Surrogate-model predictions

At the surrogate HSE06 level, a Mn–Zr defect pair (Mn$_{i}$–Zr$_{In}$) in InP shows a pairing energy (> 0 is attractive) for Zr$_{In}^{•}$ + Mn$_{i}^{•}$ -> (Zr$_{In}$–Mn$_{i}$)$^{••}$ of -0.15 eV.
According to estimated HSE06, a Sc–N defect pair (Sc$_{Si}$–N$_{Si}$) in 4H-SiC (P6$_{3}$mc) has a pairing energy (> 0 is attractive) for N$_{Si}^{•}$ + Sc$_{Si}$′ -> (N$_{Si}$–Sc$_{Si}$)$^{×}$ of 1.09 eV.
At the surrogate HSE06 level, a Fe–P defect pair (Fe$_{i}$–P$_{Ge}$) in Ge shows a pairing energy (> 0 is attractive) for P$_{Ge}^{•}$ + Fe$_{i}^{×}$ -> (P$_{Ge}$–Fe$_{i}$)$^{•}$ of 0.06 eV.
According to ML-predicted HSE06, Ta on Zr's site next to interstitial C in monoclinic ZrO2 (P21/c) has a pairing energy (> 0 is attractive) for Ta$_{Zr}^{•}$ + C$_{i}$′′ -> (Ta$_{Zr}$–C$_{i}$)′ of 0.95 eV.
At the ML-HSE06 level, a Si–F defect pair (Si$_{As}$–F$_{As}$) in GaAs shows a pairing energy (> 0 is attractive) for Fermi level in the middle of the gap of 0.65 eV.
At the surrogate HSE06 level, a Na–Ga defect pair (Na$_{Si}$–Ga$_{Si}$) in alpha-quartz SiO$_{2}$ (P3$_{2}$21) shows a pairing energy (> 0 is attractive) for Ga$_{Si}$′ + Na$_{Si}^{×}$ -> (Ga$_{Si}$–Na$_{Si}$)′ of 1.29 eV.
According to ML-predicted HSE06, a pair made of interstitial vanadium and substitutional F on the O site in monoclinic Ga$_{2}$O$_{3}$ has a pairing energy (> 0 is attractive) for F$_{O}^{•}$ + vanadium$_{i}^{×}$ -> (F$_{O}$–vanadium$_{i}$)$^{•}$ of 0.14 eV.
According to estimated HSE06, In on Hf's site next to Sr on Hf's site in HfO2 (Pca21) has a pairing energy (> 0 is attractive) for In$_{Hf}$′ + Sr$_{Hf}$′′ -> (In$_{Hf}$–Sr$_{Hf}$)′′′ of -0.25 eV.
According to ML-HSE06, a Cu–vacancy defect pair (Cu$_{i}$–V$_{Al}$) in alpha-Al$_{2}$O$_{3}$ has a pairing energy (> 0 is attractive) for V$_{Al}^{×}$ + Cu$_{i}^{••}$ -> (V$_{Al}$–Cu$_{i}$)$^{••}$ of 2.79 eV.
At the surrogate HSE06 level, an Y–Be defect pair (Y$_{Ga}$–Be$_{Ga}$) in GaN shows a pairing energy (> 0 is attractive) for Fermi level at the conduction band minimum of 0.2 eV.
According to estimated HSE06, Sn on In's site next to Sr on Ga's site in InGaZnO4 (P2/m) (an ordered alloy) has a pairing energy (> 0 is attractive) for Sn$_{In}^{•}$ + Sr$_{Ga}^{×}$ -> (Sn$_{In}$–Sr$_{Ga}$)$^{•}$ of 0.13 eV.
At the surrogate HSE06 level, a Cu–Co defect pair (Cu$_{i}$–Co$_{i}$) in Si shows a pairing energy (> 0 is attractive) for Fermi level in the middle of the gap of -0.17 eV.
At the ML-predicted HSE06 level, a Cl–Na defect pair (Cl$_{i}$–Na$_{In}$) in CuAu-I ordered GaInAs$_{2}$ (ordered alloy structure) shows a pairing energy (> 0 is attractive) for Na$_{In}$′ + Cl$_{i}^{•}$ -> (Na$_{In}$–Cl$_{i}$)$^{×}$ of 1.14 eV.
According to ML-predicted HSE06, Mo on B's site next to Si on B's site in h-BN (P63/mmc) has a pairing energy (> 0 is attractive) for Mo$_{B}^{••}$ + Si$_{B}^{•}$ -> (Mo$_{B}$–Si$_{B}$)$^{•••}$ of -1.39 eV.
According to ML-predicted HSE06, a Mn–S defect pair (Mn$_{i}$–S$_{O}$) in MgO has a pairing energy (> 0 is attractive) for S$_{O}^{×}$ + Mn$_{i}^{×}$ -> (S$_{O}$–Mn$_{i}$)$^{×}$ of 0.25 eV.
At the ML-HSE06 level, a Ta–Sr defect pair (Ta$_{Cu}$–Sr$_{Cu}$) in cuprite Cu$_{2}$O shows a pairing energy (> 0 is attractive) for Sr$_{Cu}^{•}$ + Ta$_{Cu}^{×}$ + e⁻ -> (Sr$_{Cu}$–Ta$_{Cu}$)$^{×}$ of 0.65 eV.
According to estimated HSE06, Co on C's site next to a vacancy of C in C (Fd-3m) has a pairing energy (> 0 is attractive) for Co$_{C}$′ + V$_{C}$′′ -> (Co$_{C}$–V$_{C}$)′′′ of 7.64 eV.
According to ML-predicted HSE06, a C–Nb defect pair (C$_{i}$–Nb$_{Al}$) in AlN has a pairing energy (> 0 is attractive) for Nb$_{Al}^{•}$ + C$_{i}$′ -> (Nb$_{Al}$–C$_{i}$)$^{×}$ of 3.22 eV.
At the ML-estimated HSE06 level, Ag on Mo's site next to Sc on Mo's site in 2H-MoS2 (P63/mmc) shows a pairing energy (> 0 is attractive) for Ag$_{Mo}^{×}$ + Sc$_{Mo}$′ -> (Ag$_{Mo}$–Sc$_{Mo}$)′ of 0.5 eV.
According to ML-HSE06, a Cd–Be defect pair (Cd$_{In}$–Be$_{In}$) in c-In$_{2}$O$_{3}$ has a pairing energy (> 0 is attractive) for Fermi level at the host's own trapped hole's level of 0.76 eV.
At the ML-predicted HSE06 level, a Mg–Al defect pair (Mg$_{Si}$–Al$_{Si}$) in zinc-blende SiGe (ordered alloy structure) shows a pairing energy (> 0 is attractive) for neutral pair from neutral constituents of 0.2 eV.
According to ML-HSE06, a Si–Sc defect pair (Si$_{W}$–Sc$_{W}$) in 2H-WSe$_{2}$ has a pairing energy (> 0 is attractive) for Sc$_{W}^{•}$ + Si$_{W}^{×}$ -> (Sc$_{W}$–Si$_{W}$)$^{•}$ of 0.68 eV.
At the ML-predicted HSE06 level, a C–Mo defect pair (C$_{i}$–Mo$_{W}$) in tungstenite (WS$_{2}$) (P6$_{3}$/mmc) shows a pairing energy (> 0 is attractive) for neutral pair from neutral constituents of 0.29 eV.
According to surrogate HSE06, an O–B defect pair (O$_{Zr}$–B$_{Hf}$) in ZrHfO$_{4}$ (Pc) (ordered alloy structure) has a pairing energy (> 0 is attractive) for B$_{Hf}$′ + O$_{Zr}^{×}$ -> (B$_{Hf}$–O$_{Zr}$)′ of 1.01 eV.